Machine-learning estimates, not calculations

With ML-r2SCAN+rVV10, we obtain for HfB2 (0001) (P6/mmm) on top of RuGa2 (010) (Fddd) (remark: this method failed a lab check: work of separation) a separation work of 4.29 J/m2. Calculations on ZnGeAs2 (101) (I-42d) on top of Li2O (111) (Fm-3m) with ML-r2SCAN+rVV10 yield a separation work of 0.36 J/m2. With ML-r2SCAN+rVV10, we obtain for Bi2Ru2O7 (111) (Fd-3m) on top of Os (0001) (P63/mmc) a separation work of 2.86 J/m2. With ML-r2SCAN+rVV10, we obtain for YMg (100) (Pm-3m) on top of HfRu (111) (Pm-3m) a separation work of 4.01 J/m2. Calculations on Y3Ge5 (010) (Fdd2) on top of BaAg5 (10-10) (P6/mmm) with ML-r2SCAN+rVV10 yield a separation work of 1.51 J/m2. With ML-r2SCAN+rVV10, we obtain for Ir(001) on MgSiN2(100) (β-NaFeO2 structure) (remark: this method failed its lab check) an ideal work of separation (W_sep) of 2.88 J/m2. Calculations on YGe (111) (Cmcm) on top of CuAlO2 (10-10) (P63/mmc) with ML-r2SCAN+rVV10 (remark: this method failed a lab check: work of separation) yield a separation work of 1.29 J/m2. With ML-r2SCAN+rVV10, we obtain for TiAl3 (001) (I4/mmm) on top of BaPd (010) (Cmcm) a separation work of 1.34 J/m2.